Estimates, from a fitted model

# ML-estimated forbidden gap [electron volts]; ML-estimated Debye temperature [K]
Ti₂Mn₃Si₃O₁₂, 1.8 602
EuZnGeS₃.₂Te₀.₈ (Fddd), 2.2 235
Cu₀.₆₈Ag₀.₃VTe₂, 0.14 187
Co3AsSe4I, 1.2 205
ScCuTe₂, 0.54 215
Rb1.56Ni0.51Zr7.49O16, 3.9 488
NiWS₀.₁₅O₃.₈₅, 2.6 417
Sr₀.₀₄Ca₀.₉₆F₂, 11.2 499
Si4Mg(GeSe3)2, 1.7 255
K₁₀Cd₄Ge₄S₁₇, 3.1 220
CuC₀.₉₉S₀.₉₉N₀.₉₉Cl₀.₀₁, 3.8 262
P₅Au₃, 0.66 257
Ca₉B₂Cl₈O₄ (Cmcm), 3.2 355
K₆MoN₄, 2.0 255
SrZr0.08Sn0.92SiO5, 5.1 463
Na₃TlSnSe₄, 1.9 157